Machine-learning estimates for materials that may not exist (not calculations):

Task: estimate the ML-r2SCAN result for P<sub>6</sub>Ru<sub>7</sub> [Fddd, No. 70].
Answer: average phonon wavenumber 246 cm-1

Q: What does ML-r2SCAN give for RhNi<sub>2</sub>SrO<sub>5</sub> [Immm, No. 71]?
A: The average phonon wavenumber is 331 cm-1.

Q: What does ML-r2SCAN give for Be<sub>2</sub>Dy<sub>2</sub>SiO<sub>7</sub> [P-42<sub>1</sub>m, No. 113]?
A: The average phonon wavenumber is 479 cm-1.

Q: What does ML-r2SCAN+rVV10 give for Tl2TiS3 [P21]?
A: The average phonon wavenumber is 162 cm-1.

Q: What does ML-r2SCAN give for GaCa<sub>3</sub>N<sub>3</sub> [P6<sub>3</sub>/m, No. 176]?
A: The average phonon wavenumber is 307 cm-1.

Q: What does ML-r2SCAN+rVV10 give for ZnSi<sub>2</sub> [R3m, No. 160]?
A: The average phonon wavenumber is 252 cm-1.

Q: What does ML-r2SCAN give for Nb<sub>5</sub>Mg<sub>2</sub>O<sub>9</sub> [P4/mmm, No. 123]?
A: The average phonon wavenumber is 362 cm-1.

Q: What does ML-r2SCAN give for ZnSbO3Cl [P-1]?
A: The average phonon wavenumber is 321 cm-1.